# A fitted model's guesses (not first-principles results)

Sr2GdMg2WO8 in No. 166 by ML-r2SCAN => universal anisotropy index 0.151
Sr2Rh4GaSn3 in P-4m2 by ML-r2SCAN => universal anisotropy index 0.216
ordered Sr0.5Ca0.5La in No. 99 by ML-r2SCAN => universal anisotropy index 1.71
W3Mg2Co2CuAl in No. 38 by ML-r2SCAN => universal anisotropy index 0.31
Rb2AuIrO6 in No. 119 by ML-r2SCAN => universal anisotropy index 1.82
Ca6Zn10Si5Ir9 in No. 38 by ML-r2SCAN => universal anisotropy index 0.183
CuPTe3 in No. 81 by ML-r²SCAN+rVV10 => universal anisotropy index 1.90
Ru6Mo5P in Immm by ML-r2SCAN => universal anisotropy index 0.222